Machine-learning estimates, not calculations

{"compound": "Fm-3m Ir(111) on F-43m AlP(111)B", "method": "surrogate r2SCAN+rVV10", "remark": "this method failed a lab check: work of separation", "work per unit area to separate the interface into two free surfaces [J/m2]": 3.26}